Machine-learning estimates, not calculations

{"compound": "α-Ti3AlC2(0001) deposited on tetragonal CuAlSe2(101)", "method": "surrogate r²SCAN+rVV10", "remark": "this method failed a lab check: work of separation", "interfacial work of separation [J/m²]": 2.49}
{"compound": "P6/mmm AlB2(0001) on Im-3m Nb(110)", "method": "surrogate r²SCAN+rVV10", "interfacial work of separation [J/m²]": 5.99}
{"compound": "tetragonal TaP(101) deposited on tetragonal InGaP2(001) [zincblende (100)]", "method": "surrogate r²SCAN+rVV10", "remark": "this method failed a lab check: work of separation", "interfacial work of separation [J/m²]": 1.77}
{"compound": "Pm-3m TmTl(110) on Fd-3m YIr2(100)", "method": "surrogate r²SCAN+rVV10", "interfacial work of separation [J/m²]": 3.16}
{"compound": "antiperovskite Ti3AlC(100) deposited on cubic ScN(100)", "method": "surrogate r²SCAN+rVV10", "remark": "this method failed a lab check: work of separation", "interfacial work of separation [J/m²]": 2.17}
{"compound": "hexagonal Tm(10-11) deposited on α-Al(111)", "method": "surrogate r²SCAN+rVV10", "interfacial work of separation [J/m²]": 2.52}
{"compound": "trigonal Ti3O(10-10) deposited on Cu3Au-type VIr3(110)", "method": "surrogate r²SCAN+rVV10", "interfacial work of separation [J/m²]": 5.23}
{"compound": "face-centered cubic Pt(111) deposited on rhombohedral InSe(0001)", "method": "surrogate r²SCAN+rVV10", "remark": "this method failed a lab check: work of separation", "interfacial work of separation [J/m²]": 0.86}
{"compound": "cubic NiAl(110) deposited on orthorhombic ThS2(011)", "method": "surrogate r²SCAN+rVV10", "remark": "this method failed a lab check: work of separation", "interfacial work of separation [J/m²]": 1.31}
{"compound": "P42/mnm V8N(110) on Pm-3m UO3(100)", "method": "surrogate r²SCAN+rVV10", "remark": "this method failed a lab check: work of separation", "interfacial work of separation [J/m²]": 3.73}
{"compound": "Pnma TiSi(110) on I-42d AgInTe2(110)", "method": "surrogate r²SCAN+rVV10", "remark": "this method failed a lab check: work of separation", "interfacial work of separation [J/m²]": 1.19}
{"compound": "zircon-type ThSiO4(100) deposited on trigonal SnS2(0001)", "method": "surrogate r²SCAN+rVV10", "interfacial work of separation [J/m²]": 0.4}